Estimates, from a fitted model

Columns: ML-estimated band gap E_g [electron volts]; ML-estimated bulk modulus [GPa]; ML-estimated volume per atom [Å³]
Bi(CuSe)2 = 0.52, 52, 21.3
Sr3BiO = 0.92, 50.1, 27.7
Rb3Cd2Te2Sb3Se9 = 1.60, 18.6, 32.3
CsLaSiSe4 (P21) = 3.02, 20.2, 31.4
K4Zr2.33Hf0.67Se15 = 1.79, 24.2, 28.0
Cu6PSe5Br (F-43m) = 1.71, 64, 19.71
KCoSb = 0.39, 25.1, 28.3
K0.95Tl0.05Sb5S8 = 1.64, 25.2, 25.7
Al2SiPbSe6 = 2.29, 32.8, 25.4
VClO2 = 1.79, 27.1, 16.41
K2CdF4 = 6.86, 40.2, 17.55
SnSe1.7S0.3 = 1.30, 33.5, 25.4
Mg0.01Co0.99As2 = 0.43, 143, 15.40
KAl0.3B0.7S2 (R-3m) = 3.42, 18.8, 24.6
Mg3Sb1.21Bi0.79 = 0.26, 41.1, 26.7
As1.9P0.1Se3 = 1.91, 18.9, 26.1